Estimates, from a fitted model

For each compound: ML-estimated band gap [eV]; ML-estimated characteristic Debye temperature [K]; ML-estimated thermal conductivity [W m⁻¹ K⁻¹]
La2Cr0.15V1.85IO9 = 2.85 340 2.05
In13.44Bi12.56S38 = 1.38 212 0.82
Mg2Ge0.29C0.71 = 1.08 664 5.7
EuS0.8O0.2 = 1.46 269 2.19
Cd0.6Ni1.4As2O7 = 3.54 435 3.61
NaIn0.79Fe0.21O2 = 2.71 439 3.51
Tm2TeO5 = 3.88 331 1.79
Ni2NF (Fm-3m, No. 225) = 2.53 453 16.0
TmV2Bi0.9Sb0.1O8 = 2.60 357 2.17
Rb2CuSi3 = 1.57 221 1.80
KZn2BF1.98Cl0.02O3 = 6.02 306 2.62
NaSc0.73Y0.27Te2O6 = 4.06 303 1.30
Bi3Ge5N9O = 2.23 372 4.37
As0.05In0.95BCuS3.5 = 2.19 295 1.86
Li5IO6 = 4.16 558 2.68
GaSb0.59As0.41 = 0.72 295 11.2
KYZnSe3 = 2.54 210 1.41
NdBiAl1.8Pr0.2O6 = 3.71 473 2.03
LiZn4Ga5Se12 = 2.52 250 2.67
SiHg6Se4Br6Cl2 = 2.40 119 0.284
LiBiSiSe4 = 1.32 195 0.67
Sr1.7Ca0.3MgWO6 = 3.59 464 2.93
Ba3In2P4S16 = 3.12 228 0.97
Pnma ClLu3S6Si = 3.07 267 1.34